cubic LiTaGa2 in Fm-3m was studied in ML-r²SCAN, where its resistivity at 300 K equals 16.1 μΩ cm. W3Fe2N in P63/mmc was studied in ML-r²SCAN, where its resistivity at 300 K equals 77 μΩ cm.